ordered Li0.5Na0.5PbF3 in R-3 / ML-r2SCAN shifted to the HSE06 gap with spin–orbit coupling / RI at 589 nm (along c): 1.80
Mg3Cu2O4Br2 in I4/mmm / ML-r2SCAN+rVV10 / vibrational Helmholtz free energy at 200 K: 42.1 meV/atom
CsLaCu4O8 in Pban / ML-HSE06 / estimated smallest valence-to-conduction band separation at the same k-point: 2.45 eV
VRh7As2 in I4/mmm / ML-r2SCAN / minimum plasma frequency: 3.04 eV
Ba2Sr2Bi2Se in I4/mmm / ML-r2SCAN+rVV10 and r2SCAN / polaron mass for electrons: 0.315 m_e
Bi2Te3 in Pnma / ML-r2SCAN+rVV10 / mean sound speed: 1.36 km/s
Pr2ZnCaO5 in Cmc2_1 / ML-r2SCAN / ionic dielectric constant ε_ion: 16.5
Zr6Cu3P2Te7 in P-4m2 / ML-r2SCAN / E-modulus: 100 GPa